Output of a DFT surrogate

crystal  space group  case  functional  remark  result
Ir2Sr2O7  Fd-3m  -  ML-HSE06  -  predicted bandgap 0.0 eV
CaNiO2  P63/mmc  Mn on Ca's site, in the growth that favours it most  ML-r2SCAN with HSE06 band edges  further charges may be stable  formation energy (EF = Eg/2) 0.5 eV
largely disordered Cd3Al gate on amorphous Al2O3  -  -  ML-r²SCAN  a learned potential made the glass  work of separation with slabs frozen at the interface geometry 1.1 J/m2
HfO2–GeO2 glass (90 mol% HfO2, 10 mol% GeO2)  -  -  ML-r2SCAN+rVV10  a learned potential made the glass  elastic modulus 143 GPa
TiN(001) coating on lithium niobate-structured LiNbO3(11−20)  -  -  ML-r2SCAN+rVV10 with HSE06 band edges  -  electron injection barrier 0.8 eV
Sr4GeS2  Cc  -  ML-r2SCAN+rVV10  -  bulk modulus 39 GPa
bilayer PbF4  -  -  ML-r2SCAN+rVV10  this method failed a lab check  work of separation W_sep 0.44 J/m2
As2Cl4  P21/c  -  ML-rev-vdW-DF2  -  predicted bandgap 2.0 eV
Sn2Ag2La  Pm  silver–tin anti-site defect pair, charge: 0  ML-r²SCAN  -  swap energy ΔE_swap for two nearby atoms 0.5 eV
CaBa2H6  Fm-3m  -  ML-r²SCAN  -  formation energy from the elements -0.6 eV atom⁻¹
RhCa2Ba2  C2/m  -  ML-r2SCAN+rVV10  -  shear modulus 8 GPa
Bi2Fe3Mn3As6(001) slab  P2/m  -  ML-r²SCAN  -  work function Φ 4.5 eV
Mn2IrGa  Imm2  -  ML-r²SCAN  without LO-TO splitting  highest optical phonon frequency at Γ 258 cm^-1
Ir4VMg3  P4/mmm  neutral Ir vacancy defect (Va_Ir), Ir-rich  ML-r²SCAN  -  formation enthalpy 1.5 eV
silicon-tellurium-selenium glass (67 at.% Si, 26 at.% Te and 7 at.% Se)  -  -  ML-r2SCAN+D3  a learned potential made the glass  predicted energy gap excluding band tails 1.4 eV
LaWSc3(210) slab  Pm-3m  -  ML-r²SCAN  -  surface energy 1.2 J/m2
ZnLi4N2(10-14) slab  R-3m  -  ML-r²SCAN  -  E_vac − E_VBM 3.1 eV
junction between K0.5Na0.5TaO3 and CaHfO3, pseudomorphic on AgTa0.25Nb0.75O3(001)  -  -  an ML model of a dielectric-dependent hybrid + SOC  this method failed a lab check  CBM of CaHfO3 relative to K0.5Na0.5TaO3 2.7 eV
Sc3In deposited on Si(100), with interfacial Te  -  -  ML-r2SCAN with HSE06 band edges  this method failed a lab check  electron injection barrier 0.2 eV
Si25.1Ca17.4O37.4N20.1 glass  -  -  ML-r²SCAN  a learned potential made the glass  static dielectric constant 10
Os3Ti gate on amorphous ZrO2  -  -  ML-r²SCAN  a learned potential made the glass; this method failed a lab check  gate electrode EWF 4.3 eV
Os(0001) coating on Hf-terminated orthorhombic perovskite-structured SrHfO3(010)  -  -  ML-r2SCAN+rVV10 with HSE06 band edges  -  electron injection barrier 2.7 eV
ZnGeAs2 (zinc germanium arsenide)  I-42d  Sn dopant on an As site (Sn_As)  ML-r2SCAN with HSE06 band edges  further charges may be stable  trap level Et − Ev (1-/0) 0.3 eV
Hf4Mg4GaGe2Sb  I-42m  -  ML-r²SCAN  -  shear modulus 56 GPa
Na2ZnZrSe4  Cm  Al on Na's site  ML-r2SCAN with HSE06 band edges  further charges may be stable  trap level Et − Ev (1-/0) 1.7 eV
Ba7Ru8O24  I-43d  -  ML-r²SCAN  -  formation energy from the elements -1.9 eV atom⁻¹
Al3Mg3Sc2  Pm  -  ML-r²SCAN  -  shear modulus 39 GPa
crystalline HfZrN2 gate on amorphous ZrO2  -  -  ML-r²SCAN  a learned potential made the glass; this method failed a lab check  gate electrode EWF 3.6 eV
Ru(0001) coating on fluorite-structured CeO2(111)  -  -  ML-r2SCAN+rVV10 with HSE06 band edges  -  electron injection barrier 0.8 eV
RhTaP(0001) slab  P-3m1  -  ML-RPBE  -  adsorption energy of atomic hydrogen at the GGA-RPBE level 0.0 eV
C6H6ClN3  P21/c  (010) surface  ML-r2SCAN+rVV10  -  surface energy 0.1 J/m2
Au(001) on AlF3(11−20) (rhombohedral trifluoride structure)  -  -  ML-r2SCAN+rVV10  this method failed a lab check  W_sep 0.3 J/m2